Estimated by a model fitted to DFT

I-42d CuGaS2(110) on Fm-3m K2S(110); ML-estimated r2SCAN+rVV10; interfacial work of separation: 0.71 J/m²
In (101)/hexagonal Co (10-11) interface; ML-estimated r2SCAN+rVV10; interfacial work of separation: 2.46 J/m²
P6/mmm YGa2(10-11) on R-3m Bi2GeTe4(0001); ML-estimated r2SCAN+rVV10 (remark: this method failed a lab check: work of separation); interfacial work of separation: 0.73 J/m²
interface between Sc (0001) and Si-terminated RuSi (111); ML-estimated r2SCAN+rVV10 (remark: this method has passed no lab check, and failed one on pairs that react); interfacial work of separation: 3.86 J/m²